Task: estimate the ML-DFT (r2SCAN) result for BaRhF5 (space group R-3m).
Answer: estimated band gap 1.8 eV

Q: What does ML-r2SCAN+rVV10 give for Al4SnSb2Te (010) (space group P2_1/c) (from the bulk band edges)?
A: The ionization potential is 4.9 eV.

Task: estimate the ML-r2SCAN+rVV10 with HSE06 band edges result for I4/mmm ZrH2(112) on Pm-3m TlBr(110) (remark: this method failed a lab check).
Answer: electron barrier -0.4 eV

Task: estimate the ML-r2SCAN+U result for MgGa5O8 (space group F-43m).
Answer: shear modulus 70 GPa

Task: estimate the ML-DFT (r2SCAN) result for the (10-10) surface of AcCu3 (space group P63/mmc).
Answer: adsorption energy of H2O by r2SCAN -0.8 eV

Task: estimate the ML-DFT (r2SCAN) result for BaB5O7F3 (space group Cmc2_1).
Answer: hole mass 6 m_e

Task: estimate the ML-DFT (r2SCAN) result for Ca2Ge4BMo5W (space group Cm).
Answer: mean linear thermal expansion at 300 K 8 ppm/K

Q: What does ML-HSE06 + SOC give for Ge/Si0.3125Ge0.6875 on GaAs(001) (remark: this method failed a lab check)?
A: The electron barrier from the first layer into the second is -0.1 eV.

Q: What does ML-r2SCAN+rVV10 give for amorphous In0.04As0.48Se0.48 (remark: a learned potential made the glass)?
A: The formation energy is 0.0 eV/atom.

Q: What does ML-DFT (r2SCAN) give for Co4RhMn2 (space group R-3m)?
A: The shear modulus is 79 GPa.

Task: estimate the ML-DFT (r2SCAN) result for ordered Ga0.5Al0.5I2 (space group P2_12_12_1).
Answer: hole mass 2.7 m_e

Task: estimate the ML-DFT (r2SCAN) result for RbBaHfNbO6 (space group F-43m).
Answer: electronic permittivity by r2SCAN 4.9